Estimates for ideal, clean interfaces

compound & theory & remark & work of separation [J m⁻²] \\
\hline
PtAs$_2$ (100) covered by YB$_6$ (110) & surrogate r²SCAN+rVV10 & this method failed a lab check: work of separation & 2.1 \\
V$_2$C (110) with a Mo (110) overlayer & surrogate r²SCAN+rVV10 & this method has passed no lab check, and failed one on pairs that react & 4.7 \\
LaOF (100) covered by SrRuO$_3$ (100) & surrogate r²SCAN+rVV10 & this method failed a lab check: work of separation & 1.9 \\
TiSi$_2$ (111) [Fddd] covered by YGe (001) & surrogate r²SCAN+rVV10 & - & 2 \\
TcP$_3$ (100) covered by Cr$_3$C (010) & surrogate r²SCAN+rVV10 & this method failed a lab check: work of separation & 4.6 \\
Cu$_3$Al (100) covered by W$_5$Si$_3$ (110) & surrogate r²SCAN+rVV10 & - & 3.7 \\
t-ZrO$_2$ (001) covered by HfSi$_2$ (010) & surrogate r²SCAN+rVV10 & this method failed a lab check: work of separation & 2.5 \\
GaS (0001) covered by Ag (110) & surrogate r²SCAN+rVV10 & this method failed a lab check: work of separation & 0.6 \\
LaPt$_2$ (111) covered by Hf$_2$Si (001) & surrogate r²SCAN+rVV10 & - & 3.4 \\
Ga$_2$Te$_5$ (100) covered by Ti$_2$AlC (0001) & surrogate r²SCAN+rVV10 & this method failed a lab check: work of separation & 2.7 \\
Fm-3m HfN(100) on Fm-3m SnF3(100) & surrogate r²SCAN+rVV10 & this method failed a lab check: work of separation & 1.5 \\
BP (110) covered by Hf$_5$Si$_3$ (10$\bar{1}$0) & surrogate r²SCAN+rVV10 & this method failed a lab check: work of separation & 3.7 \\
ZrSe$_3$ (001) covered by LaPd$_3$ (100) & surrogate r²SCAN+rVV10 & this method failed a lab check: work of separation & 1.6 \\
K (111) covered by Cr$_5$B$_3$ (001) & surrogate r²SCAN+rVV10 & - & 1.5 \\
Re (0001) covered by Sr (0001) & surrogate r²SCAN+rVV10 & - & 2.3 \\
AlB$_2$ (10$\bar{1}$1) covered by V$_2$C (110) & surrogate r²SCAN+rVV10 & - & 4.4 \\
TiSe (10$\bar{1}$0) covered by ZrN (100) & surrogate r²SCAN+rVV10 & - & 0.9 \\
MgTi$_2$O$_5$ (023) covered by V$_2$AlC (0001) & surrogate r²SCAN+rVV10 & this method failed a lab check: work of separation & 2.5 \\
Ga (111) covered by W$_2$B (211) & surrogate r²SCAN+rVV10 & - & 3.2 \\
TaC (100) covered by TaRu (111) & surrogate r²SCAN+rVV10 & - & 3.3 \\
SrY$_2$O$_4$ (100) covered by Ge (111) & surrogate r²SCAN+rVV10 & - & 0.9 \\
Mo$_2$GaC (0001) covered by Pt$_2$Ge$_3$ (100) & surrogate r²SCAN+rVV10 & - & 3.8 \\
Ca$_2$ZnN$_2$ (110) covered by Rb$_2$S$_3$ (110) & surrogate r²SCAN+rVV10 & - & 0.4 \\
Sr$_2$TiO$_4$ (001) covered by Si (100) & surrogate r²SCAN+rVV10 & - & 2.1 \\